Surrogate-model predictions

Task: estimate the ML-r2SCAN+rVV10 result for SrHg(100) grown on trigonal La2O3(01-11) (remark: this method failed a lab check: work of separation).
Answer: work of interfacial separation 0.75 J/m^2